These calculated values have been blurred a little, so none is exact.

For the RbH(110)/LiOH(001) interface, the VBO (RbH − LiOH) at the approximate r2SCAN+rVV10 with HSE06 band edges level of theory is 2.49 eV.
Within the approximate r2SCAN+rVV10 with HSE06 band edges approximation, the VBO (InGaO₃ − CdS) for the InGaO₃(112̄0)/cubic CdS(110) interface takes the value -1.17 eV.
Question: For P-43m Cu3NbS4(110) on R-3m KLaS2(0001), what is the VBO (Cu₃NbS₄ − KLaS₂) in approximate r2SCAN+rVV10 with HSE06 band edges? Answer: 0.0 eV.
Based on approximate r2SCAN+rVV10 with HSE06 band edges, the VBO (GaS − La₂O₂Te) for the GaS(0001)/La₂O₂Te(101) interface is estimated at -1.83 eV.
Entry for the Ca₂Nb₂O₇(110)/cubic ZnS(110) interface: approximate r2SCAN+rVV10 with HSE06 band edges VBO (Ca₂Nb₂O₇ − ZnS) = -0.03 eV.
Here the VBO (SnO₂ − RbCl) for the SnO₂(110)/RbCl(100) interface is given by approximate r2SCAN+rVV10 with HSE06 band edges as about 0.2 eV.
